Within ML-r²SCAN, a-Fe46Si21Zr33 (remark: a learned potential made the glass) is found to have a ΔE_form of -0.24 eV/atom.
Within ML-r2SCAN+rVV10, melt-quenched amorphous Al0.86Sr0.14O0.44N0.66 (remark: a learned potential made the glass) is found to have a ΔE_form of -2.06 eV/atom.
melt-quenched amorphous 69.4HfO2-26.9TiO2-3.6Al2O3 (mol%) was studied in ML-r2SCAN+rVV10 (remark: a learned potential made the glass), where its ΔE_form equals -3.60 eV/atom.
amorphous In64Ga14Nb13Sn9 oxide was studied in ML-r2SCAN+rVV10 (remark: a learned potential made the glass), where its ΔE_form equals -1.98 eV/atom.
Within ML-r2SCAN+rVV10, amorphous Al42Bi39Zr19 oxide (remark: a learned potential made the glass) is found to have a ΔE_form of -2.57 eV/atom.
Within ML-r2SCAN+rVV10, amorphous Si51La41Y8 oxynitride with 34% N (remark: a learned potential made the glass) is found to have a ΔE_form of -2.74 eV/atom.
amorphous Al68Hf32 oxynitride with 50% N was studied in ML-r2SCAN+rVV10 (remark: a learned potential made the glass), where its ΔE_form equals -2.37 eV/atom.
Within ML-r2SCAN+rVV10, melt-quenched amorphous Ge0.87Na0.13O0.357N0.965 (remark: a learned potential made the glass) is found to have a ΔE_form of -0.69 eV/atom.
melt-quenched amorphous Co46Te17Ti26B11 was studied in ML-r²SCAN (remark: a learned potential made the glass), where its ΔE_form equals -0.20 eV/atom.
melt-quenched amorphous 61.8SiO2-12.4Ta2O5-20.2TiO2-5.6WO3 (mol%) was studied in ML-r2SCAN+rVV10 (remark: a learned potential made the glass), where its ΔE_form equals -2.98 eV/atom.
Within ML-r²SCAN, a-W43Y23Pd18Al16 (remark: a learned potential made the glass) is found to have a ΔE_form of 0.01 eV/atom.
melt-quenched amorphous Al0.59Te0.41O0.87N0.556 was studied in ML-r2SCAN+rVV10 (remark: a learned potential made the glass), where its ΔE_form equals -1.69 eV/atom.
melt-quenched amorphous 34.1SnO2-13.6In2O3-27.3ZnO-25MgO (mol%) was studied in ML-r2SCAN+rVV10 (remark: a learned potential made the glass), where its ΔE_form equals -1.94 eV/atom.
melt-quenched amorphous Ti43Te17Se40 was studied in ML-r2SCAN+rVV10 (remark: a learned potential made the glass), where its ΔE_form equals -0.86 eV/atom.
a-Ni56Fe44 (ρ = 2.952 g/cm³) was studied in ML-r2SCAN+rVV10 (remark: a learned potential made the glass), where its ΔE_form equals 0.27 eV/atom.
amorphous In52Sn33Si15 oxide was studied in ML-r2SCAN+rVV10 (remark: a learned potential made the glass), where its ΔE_form equals -1.96 eV/atom.
melt-quenched amorphous Si0.85Al0.11Sr0.04O0.744N0.774 was studied in ML-r2SCAN+rVV10 (remark: a learned potential made the glass), where its ΔE_form equals -1.95 eV/atom.
melt-quenched amorphous 71.8HfO2-28.2Ta2O5 (mol%) was studied in ML-r2SCAN+rVV10 (remark: a learned potential made the glass), where its ΔE_form equals -3.40 eV/atom.
amorphous La68Al22Si10 oxynitride with 50% N was studied in ML-r2SCAN+rVV10 (remark: a learned potential made the glass), where its ΔE_form equals -2.47 eV/atom.
amorphous Co78Lu22 was studied in ML-r²SCAN (remark: a learned potential made the glass), where its ΔE_form equals -0.07 eV/atom.
Within ML-r2SCAN+rVV10, melt-quenched amorphous Sb44P13Se16S27 (remark: a learned potential made the glass) is found to have a ΔE_form of -0.08 eV/atom.
amorphous Bi38Si28Hf25Al9 oxide was studied in ML-r2SCAN+rVV10 (remark: a learned potential made the glass), where its ΔE_form equals -2.63 eV/atom.
Within ML-r2SCAN+rVV10, melt-quenched amorphous 56Al2O3-33Ga2O3-11P2O5 (mol%) (remark: a learned potential made the glass) is found to have a ΔE_form of -2.72 eV/atom.
Within ML-r2SCAN+rVV10, melt-quenched amorphous Ge34Si20Se46 (remark: a learned potential made the glass) is found to have a ΔE_form of -0.14 eV/atom.